Compound & Symmetry & Case & Theory & Remark & Result \\
\hline
LiCo6BiSbRh4 (20-21) & P-62m & - & ML-PBEsol & - & γ_surf 1.45 J m-2 \\
LuZn on amorphous Al2O3 & - & - & ML-r2SCAN & a learned potential made the glass; this method failed a lab check & gate electrode EWF 3.45 eV \\
Cd3MgO4 & Cmmm & - & ML-r2SCAN & - & predicted band gap 0.53 eV \\
In7ZnPd6Rh2 & Fd-3m & - & ML-r2SCAN & - & ρ(300 K) 14.4 uOhm cm \\
AlZr3CN & R3m & - & ML-HSE06 & - & predicted band gap 0.00 eV \\
In0.3125Al0.5625Ga0.125N/In0.1875Al0.125Ga0.6875N on In0.0625Ga0.9375N(0001) & - & - & ML-HSE06 + spin-orbit coupling & this method failed a lab check & conduction-band edge of In0.1875Al0.125Ga0.6875N above that of In0.3125Al0.5625Ga0.125N -0.09 eV \\
FeScGaF6 & C2 & - & ML-r²SCAN+U and HSE06 & - & high-frequency relative permittivity 2.38 \\
W2Ga3Sc9O24 & P-1 & native Ga interstitial (Ga_i) & an ML model of the study of a defect (r²SCAN, against HSE06's band edges) & further charges may be stable & ΔEf of the defect at midgap under optimal growth conditions for its formation -0.23 eV \\